# Predictions of a model fitted to DFT (not calculations)

Na2Pd6Mo [P31] was studied in ML-r2SCAN meta-GGA, where its unscreened plasma frequency equals 3.1 eV. The (1 2 0) face of ZnSr2As [#38] was studied in ML-r2SCAN+rVV10, where its surface energy γ equals 0.7 J m⁻². Within an ML model of a dielectric-dependent hybrid + SOC, the interface of SrTi0.25Ge0.75O3 with LaAl0.5Sc0.5O3, pseudomorphic on PbHf0.25Ti0.75O3(001) (remark: this method failed a lab check) is found to have a valence band offset Ev(SrTi0.25Ge0.75O3) − Ev(LaAl0.5Sc0.5O3) of 0.2 eV. Within ML-HSE06 hybrid DFT, BaPu2Ag2SnSe6 [Pc] is found to have a predicted band gap Eg of 1.3 eV. La-Y-Si-Ti-O glass (cation ratio La:Y:Si:Ti = 50:21:20:9) was studied in ML-r2SCAN meta-GGA (remark: a learned potential made the glass), where its ΔE_form equals -3.5 eV per atom. A neutral Se monovacancy in AuTi3Se5 [#83] (Se-rich) was studied in ML-r2SCAN+rVV10, where its defect formation enthalpy ΔHf equals 2.7 eV. Within ML-HSE06 + SOC, the interface of In0.1875Ga0.8125Sb with In0.125Al0.875Sb, pseudomorphic on In0.25Ga0.75Sb(001) (remark: this method failed a lab check) is found to have a valence band offset Ev(In0.1875Ga0.8125Sb) − Ev(In0.125Al0.875Sb) of 0.4 eV. Within ML-HSE06 hybrid DFT, Sr6TeS4 [#63] is found to have a predicted band gap Eg of 0.0 eV.